ML estimates for known or invented materials:

* rhombohedral ZnRh(01-12) slab (R-3m, rhombohedral): ML-DFT (r2SCAN) work function 4.66 eV
* tetragonal Ga2Ni2Sr (I4/mmm, tetragonal): ML-DFT (r2SCAN) plasma frequency 4.97 eV